Estimated by a model fitted to DFT

Fm-3m ZrB12(110)/P63/mmc Ti2InN(0001) stack by ML-estimated r²SCAN+rVV10 => W_sep 5.5 J/m^2